Estimates, from a fitted model

Panel (b): NaCo2F7, room-temperature ML-estimated coefficient of linear thermal expansion 13 10⁻⁶/K.